Values estimated by a neural network for real and hypothetical materials

When YCuSi2 in P2_1/m is calculated with ML-DFT-r2SCAN, the rigidity modulus is 61 GPa.
We ran ML-r2SCAN+rVV10 on rhombohedral Bi4Se3(0001) on a cubic CdTe(110) substrate (remark: this method failed a lab check) and found that its separation work is 0.25 J m-2.
We ran ML-DFT-r2SCAN on the Y5Lu11N16O8(101) surface in C2 and found that its ionization energy is 3.46 eV.
We ran ML-DFT-r2SCAN on VMn2Ru3 in P4/mmm and found that its estimated E_gap is 0.00 eV.
When the GaSb0.375As0.625–In0.3125Al0.125Ga0.5625As0.25Sb0.75 heterointerface, pseudomorphic on AlAs0.25Sb0.75(001) is calculated with ML-HSE06 + SOC (remark: this method failed a lab check), the electron barrier from GaAs0.625Sb0.375 into In0.3125Al0.125Ga0.5625As0.25Sb0.75 is 0.32 eV.
We ran ML-DFT-r2SCAN on Zr3Ti3Pd16Zn7 in P4/mmm and found that its estimated E_gap is 0.00 eV.
We ran an ML model of a dielectric-dependent hybrid + SOC on the PbTiO3–Ba0.5Ca0.5Hf0.75Ti0.25O3 heterointerface, pseudomorphic on NdGaO3(001) (remark: this method failed a lab check) and found that its hole barrier from PbTiO3 into Ba0.5Ca0.5Hf0.75Ti0.25O3 is 1.49 eV.
We ran an ML model of a dielectric-dependent hybrid + SOC on the PbGeO3–NaSbO3 heterointerface, pseudomorphic on SrTiO3(001) (remark: this method failed a lab check) and found that its hole barrier from PbGeO3 into NaSbO3 is 1.66 eV.
We ran ML-DFT-r2SCAN on Ag2CdIn2S5 in C2221 and found that its electron band mass is 0.149 m₀.
When amorphous Si40Ge17S30Te13 is calculated with ML-r2SCAN with HSE06's shift (remark: a learned potential made the glass; this method failed a lab check), the estimated E_Tauc is 1.21 eV.
We ran ML-DFT-r2SCAN on Au solute in Pd at 550 K and found that its grain-boundary segregation free energy ΔG_seg is -0.16 eV.
When K3RbPb2Se4S2 in C2/c is calculated with ML-r2SCAN+rVV10, the formation energy is -0.92 eV/atom.
We ran ML-r2SCAN with HSE06's shift on 63ZrO2–30.1Al2O3–6.8La2O3 glass (mol%) (remark: a learned potential made the glass; this method failed a lab check) and found that its estimated E_Tauc is 5.41 eV.
We ran ML-DFT-r2SCAN on an isolated Mn solute atom in Ti (titanium) in P6_3/mmc and found that its solution energy E_sol (elemental solute reference) is 0.12 eV.
We ran ML-DFT-r2SCAN on MgV2Co3Sb3 in R3m and found that its rigidity modulus is 73 GPa.
When amorphous Ba31Te32Si20B17 oxide is calculated with ML-r2SCAN with HSE06's shift (remark: a learned potential made the glass; this method failed a lab check), the estimated E_Tauc is 4.06 eV.
We ran ML-r2SCAN+rVV10 on the (213) surface of SiMg3 in I4/mmm and found that its surface energy γ is 0.82 J m-2.
When Sn6CuAu5 in Immm is calculated with ML-DFT-r2SCAN, the Drude plasma frequency is 7.06 eV.
We ran ML-DFT-HSE06 on K2CaCu6O2(AsO4)4 in C2 and found that its estimated E_gap is 3.60 eV.
When a Rh(111)/ThO2(110) stack is calculated with ML-r2SCAN+rVV10 (remark: this method failed a lab check), the ideal work of separation (W_sep) is 1.31 J m-2.
We ran ML-r2SCAN+rVV10 on amorphous Hf53Sc47 oxynitride with 10% N (remark: a learned potential made the glass) and found that its volumetric mass density is 7.18 g/cc.
When non-crystalline Mo75Si14B11 is calculated with ML-DFT-r2SCAN (remark: a learned potential made the glass), the volumetric mass density is 8.85 g/cc.
When BaSrYb4Ni2O10 in P-1 is calculated with ML-r2SCAN+U, with HSE06's ε∞, the static k value is 18.6.
We ran ML-r2SCAN+D3 on Ge19Te60S21 glass (remark: a learned potential made the glass) and found that its energy of formation (E_form) is -0.02 eV/atom.
We ran ML-DFT-r2SCAN on C19H15NO4 in P4/mmm and found that its high-frequency dielectric constant ε_∞ (r2SCAN) is 2.94.
When Ni4MnInB2 in I4/mcm is calculated with ML-DFT-r2SCAN, the rigidity modulus is 67 GPa.
When a hexagonal MoTe2(0001)/cubic InP(111)A stack, fit 2 is calculated with ML-r2SCAN+rVV10 with HSE06 band edges, the hole barrier from MoTe2 into InP is -0.39 eV.
When AgZnAsO4 in I-4 is calculated with ML-DFT-r2SCAN, the optical permittivity ε_opt is 3.27.
We ran ML-HSE06 + SOC on the Ga0.8125In0.1875Sb–Al0.4375In0.5625As heterointerface, pseudomorphic on InAs(001) (remark: this method failed a lab check) and found that its electron barrier from In0.1875Ga0.8125Sb into In0.5625Al0.4375As is -0.30 eV.
When La6Ru2Zn in C2/m is calculated with ML-DFT-r2SCAN, the Drude plasma frequency is 2.65 eV.
When v(S)^{0} in As2S5 (diarsenic pentasulfide) in Pmmn (μ_S at the S-rich limit) is calculated with ML-r2SCAN+rVV10, the defect formation energy is 0.25 eV.
When amorphous Co84Ta9Si7 is calculated with ML-DFT-r2SCAN (remark: a learned potential made the glass; the modulus is about 15% above a fully relaxed glass's), the Young's modulus is 167 GPa.